RhZnGa in P3m1, no. 156 | ML-r²SCAN | incompressibility 155 GPa
Cd6HgPbSe6O2 in Pmmm, no. 47 | ML-r2SCAN+rVV10 | incompressibility 63 GPa
ZnAl6SiP8 in P3m1, no. 156 | ML-r²SCAN | incompressibility 90 GPa
PaSiTe in I4/mmm, no. 139 | ML-r2SCAN+rVV10 | incompressibility 89 GPa
Sc5Mo2C7 in Cmmm, no. 65 | ML-r²SCAN | incompressibility 179 GPa
K3LaNi8 in R3m | ML-r²SCAN | incompressibility 69 GPa
CaY3Cd2Bi3Se12 in Fdd2, no. 43 | ML-r²SCAN | incompressibility 45.6 GPa
Na12MnNiGe4 in P-3m1 | ML-r²SCAN | incompressibility 21.7 GPa